{"formula": "Ni2Si (001)/CdCN2 (11-20)", "xc": "ML-r2SCAN+rVV10 with HSE06 band edges", "remark": "this method failed a lab check", "φ_Bn [eV]": 1.85}